The numbers that follow are not calculations or measurements: all are machine-learned estimates of what the specified method would give. Some random noise has been added.

For interstitial Ti where Lu meets Si(111) (remark: an idealized interface), the ML-estimated r2SCAN energy of segregation (dopant at the optimal interface site minus dopant in the semiconductor) is -2.92 eV.
Within the ML-estimated r2SCAN approximation, the separation energy per unit area (after relaxation, impurity kept on the side that minimizes the energy) for an interface holding 0.68 ML of B between Ag(111) and C49-type TiSi2(001) (remark: not checked against measurements) takes the value 1.5 J/m2.
Result for an overlayer of Rh(111) on WO3(010) (monoclinic tungsten trioxide structure) with 1/3 ML of Zr at the buried interface (remark: not checked against measurements), ML-estimated r2SCAN level, relaxed work of adhesion: 2.3 J/m².
We consider the nearest-neighbour pair of the Pd_i defect and one Ta atom in an interstitial position in Sc2O3, for which the ML-estimated HSE06 association energy (energy released on pairing, with all species neutral) is about 1.7 eV.
